Values estimated by a neural network for materials that may not exist (not calculations):

ML-r2SCAN+rVV10 run on C17H17S3O3 (P-1) finished: formation energy = -0.14 eV per atom
ML-r2SCAN+rVV10 run on hexagonal Mg3BaSbTe3 (P6_3mc, no. 186) finished: formation energy = -1.06 eV per atom
ML-DFT (r2SCAN) run on monoclinic Rb4Se3S3O20 (C2/m, no. 12) finished: formation energy = -1.35 eV per atom
ML-r2SCAN+rVV10 run on cubic Sn7Ga6Rh3As4 (F-43m, no. 216) finished: formation energy = -0.23 eV per atom
ML-r2SCAN+rVV10 run on tetragonal Sc4Se5 (I4/mmm, no. 139) finished: formation energy = -1.94 eV per atom
ML-r2SCAN+rVV10 run on Cs6TlPb5Br18 (P-1) finished: formation energy = -1.45 eV per atom
ML-DFT (r2SCAN) run on HoZnCu4P3 (Pnma) finished: formation energy = -0.51 eV per atom
ML-DFT (r2SCAN) run on monoclinic Ta15K4S24 (C2/m, no. 12) finished: formation energy = -1.31 eV per atom